Predictions of a model fitted to DFT (not calculations):

When Na2Hg3Se2 [Cm] is calculated with ML-r2SCAN+rVV10 shifted to the HSE06 gap, the estimated onset above band gap is 0.439 eV.
We ran ML-r2SCAN+U shifted to the HSE06 gap on Ca2AuYO5 [P1] and found that its estimated onset above band gap is 0.303 eV.
When LaHI2 [P63/mmc, no. 194] is calculated with ML-r2SCAN+rVV10 shifted to the HSE06 gap, the estimated onset above band gap is 0.193 eV.
We ran ML-r2SCAN shifted to the HSE06 gap on Nb2O5 [P-1] and found that its estimated onset above band gap is 0.360 eV.
When Bi3Zn2N3O14 [R-3m, no. 166] is calculated with ML-r2SCAN shifted to the HSE06 gap, the estimated onset above band gap is 0.278 eV.
When FrLiUF8 [Pc] is calculated with ML-r2SCAN shifted to the HSE06 gap with spin–orbit coupling, the estimated onset above band gap is 0.050 eV.
We ran ML-r2SCAN shifted to the HSE06 gap on ZrBr4 [R-3c, no. 167] and found that its estimated onset above band gap is 0.084 eV.
When C13H15Cl4CuO4 [P21, no. 4] is calculated with ML-r2SCAN+rVV10 shifted to the HSE06 gap, the estimated onset above band gap is 0.048 eV.